Properties predicted by machine learning for real and hypothetical materials

- ZrGeTe4 (space group Cmc2_1, orthorhombic): ML-r²SCAN and r²SCAN+rVV10 static dielectric constant ε0 17